Surrogate-model predictions

According to ML-predicted r²SCAN+rVV10, loellingite FeAs$_2$(101) with a tetragonal MgSiAs$_2$(001) overlayer has a W$_{sep}$ of 1.92 J/m2. According to ML-predicted r²SCAN+rVV10, cubic MgS(100) with an AlB2-type YSi$_2$(10$\bar{1}$1) overlayer (remark: this method failed a lab check: work of separation) has a W$_{sep}$ of 0.41 J/m2. At the ML-predicted r²SCAN+rVV10 level, P63mc CdS(11-20) on Pnma InSbS3(001) shows a W$_{sep}$ of 0.22 J/m2. According to ML-predicted r²SCAN+rVV10, tetragonal LaOF(100) with a hexagonal WC(10$\bar{1}$0) overlayer (remark: this method failed a lab check: work of separation) has a W$_{sep}$ of 0.93 J/m2. According to ML-predicted r²SCAN+rVV10, tetragonal NbTe$_4$(100) with a bcc Cr(100) overlayer has a W$_{sep}$ of 1.84 J/m2. At the ML-predicted r²SCAN+rVV10 level, hexagonal Zr(0001) with an orthorhombic Y$_3$Ge$_5$(011) overlayer shows a W$_{sep}$ of 3.06 J/m2. At the ML-predicted r²SCAN+rVV10 level, face-centered cubic Ag(111) with a trigonal HfTe$_2$(0001) overlayer shows a W$_{sep}$ of 0.85 J/m2. At the ML-predicted r²SCAN+rVV10 level, cubic RbCaF$_3$(100) with an α-Ta(110) overlayer (remark: this method failed a lab check: work of separation) shows a W$_{sep}$ of 0.84 J/m2.